Properties predicted by machine learning for known or invented materials (not simulated directly).

Q: What does ML-r2SCAN meta-GGA give for HfN₄Ti₄ in C2/m, no. 12?
A: The Drude plasma frequency is 3.62 eV.

Task: estimate the ML-r2SCAN meta-GGA result for Ca4Y4SiAg4Sn3 in Pnma.
Answer: Drude plasma frequency 1.53 eV

Task: estimate the ML-r2SCAN meta-GGA result for AlLi₃Pd₄ in Im3̄m, no. 229.
Answer: Drude plasma frequency 5.76 eV

Q: What does ML-r2SCAN meta-GGA give for Mg₄NbRh₅ in P4/m, no. 83?
A: The Drude plasma frequency is 4.11 eV.

Q: What does ML-r2SCAN meta-GGA give for Al₃Au₇Hf₆La₂Sc₃ in C2, no. 5?
A: The Drude plasma frequency is 1.81 eV.

Q: What does ML-r2SCAN meta-GGA give for Pd₂₇Pr₂Y₁₂Zn₄Zr₃ in P1̄, no. 2?
A: The Drude plasma frequency is 2.56 eV.

Q: What does ML-r2SCAN meta-GGA give for GaIn₃O₂Sc₂ in R3, no. 146?
A: The Drude plasma frequency is 4.34 eV.

Q: What does ML-r2SCAN meta-GGA give for Co4SnPbAu4 in I4mm?
A: The Drude plasma frequency is 4.17 eV.